Estimates for ideal, clean interfaces

Si(110) covered by Ca₂SnO₄(101) / ML-predicted r2SCAN+rVV10 / work of separation: 1.56 J/m²
Tl(0001) on a Si-ended Mo₅Si₃(110) substrate / ML-predicted r2SCAN+rVV10 (remark: this method has passed no lab check, and failed one on pairs that react) / work of separation: 1.2 J/m²